Estimated by a model fitted to DFT

estimated HSE gives a nitrogen–potassium defect pair (N$_{\mathrm{O}}$–K$_{\mathrm{i}}$) in A-type La$_2$O$_3$ an E$_{bind}$ (N$_{\mathrm{O}}^{0}$ + K$_{\mathrm{i}}^{+}$ → (N$_{\mathrm{O}}$-K$_{\mathrm{i}}$)$^{+}$, positive = bound) of 0.05 eV. ML-predicted HSE gives a lithium–tantalum defect pair (Li$_{\mathrm{In}}$–Ta$_{\mathrm{In}}$) in bixbyite In$_2$O$_3$ [Ia$\bar{3}$] an E$_{bind}$ (Li$_{\mathrm{In}}^{2-}$ + Ta$_{\mathrm{In}}^{2+}$ → (Li$_{\mathrm{In}}$-Ta$_{\mathrm{In}}$)$^{0}$, positive = bound) of 1.85 eV. ML-predicted HSE gives iron hopping between interstitial positions in tetragonal SnO (q = 0) a migration barrier of 0.68 eV. ML-estimated HSE predicts that a magnesium–lithium defect pair (Mg$_{\mathrm{Si}}$–Li$_{\mathrm{i}}$) in 4H-SiC has an E$_{bind}$ (neutral pair from neutral constituents, positive = bound) of 3.62 eV. ML-HSE predicts that an arsenic–tin defect pair (As$_{\mathrm{Ge}}$–Sn$_{\mathrm{Ge}}$) in zinc-blende Si$_{0.5}$Ge$_{0.5}$ (alloy in an ordered configuration) has an E$_{bind}$ (neutral pair from neutral constituents, positive = bound) of 0.02 eV. ML-predicted HSE predicts that a nitrogen–silicon defect pair (N$_{\mathrm{Si}}$–Si$_{\mathrm{i}}$) in diamond cubic Si has an E$_{bind}$ (E$_F$ at the CBM, positive = bound) of 3.77 eV. ML-estimated HSE gives a lithium–cobalt defect pair (Li$_{\mathrm{Hf}}$–Co$_{\mathrm{i}}$) in monoclinic HfO$_2$ [P2$_1$/c] an E$_{bind}$ (Li$_{\mathrm{Hf}}^{3-}$ + Co$_{\mathrm{i}}^{0}$ → (Li$_{\mathrm{Hf}}$-Co$_{\mathrm{i}}$)$^{3-}$, positive = bound) of 1.02 eV. ML-HSE predicts that O on As's site next to Ti on Ga's site in zinc-blende GaAs [F-43m] has an E$_{bind}$ (neutral pair from neutral constituents, positive = bound) of 0.94 eV. estimated HSE predicts that an iron–hafnium defect pair (Fe$_{\mathrm{Ga}}$–Hf$_{\mathrm{Ga}}$) in wurtzite GaN has an E$_{bind}$ (Fe$_{\mathrm{Ga}}^{0}$ + Hf$_{\mathrm{Ga}}^{+}$ → (Fe$_{\mathrm{Ga}}$-Hf$_{\mathrm{Ga}}$)$^{+}$, positive = bound) of 0.09 eV. ML-HSE predicts that a hafnium–beryllium defect pair (Hf$_{\mathrm{Mo}}$–Be$_{\mathrm{i}}$) in 2H-MoS$_2$ [P6$_3$/mmc] has an E$_{bind}$ (Hf$_{\mathrm{Mo}}^{2-}$ + Be$_{\mathrm{i}}^{2+}$ → (Hf$_{\mathrm{Mo}}$-Be$_{\mathrm{i}}$)$^{0}$, positive = bound) of 2.02 eV. surrogate HSE gives an yttrium–oxygen defect pair (Y$_{\mathrm{Zr}}$–O$_{\mathrm{i}}$) in monoclinic ZrO$_2$ [P2$_1$/c] an E$_{bind}$ (Y$_{\mathrm{Zr}}^{-}$ + O$_{\mathrm{i}}^{2-}$ → (Y$_{\mathrm{Zr}}$-O$_{\mathrm{i}}$)$^{3-}$, positive = bound) of -0.06 eV. ML-HSE gives Li on Al's site next to interstitial Mn in rhombohedral LaAlO3 [R-3c] (remark: shallow levels aren't counted) a (0/-) acceptor level below the conduction band of 2.08 eV. ML-HSE predicts that a beryllium–beryllium defect pair (Be$_{\mathrm{Ga}}$–Be$_{\mathrm{Ga}}$) in InGaZnO$_4$ [P2/m] (alloy in an ordered configuration) has an E$_{bind}$ (Be$_{\mathrm{Ga}}^{-}$ + Be$_{\mathrm{Ga}}^{-}$ → (Be$_{\mathrm{Ga}}$-Be$_{\mathrm{Ga}}$)$^{2-}$, positive = bound) of -0.38 eV. ML-predicted HSE gives an indium–nitrogen defect pair (In$_{\mathrm{Ga}}$–N$_{\mathrm{i}}$) in CuAu-I ordered In$_{0.5}$Ga$_{0.5}$As [P$\bar{4}$m2] (alloy in an ordered configuration) an E$_{bind}$ (E$_F$ at the CBM, positive = bound) of 0.14 eV. ML-predicted r²SCAN predicts that diffusion of the Zn$_{\mathrm{Au}}$-V$_{\mathrm{Au}}$ complex in fcc Au has a migration barrier of 0.57 eV. ML-predicted HSE gives gold hopping between interstitial positions in wurtzite BeO (q = 0) a migration barrier of 0.93 eV.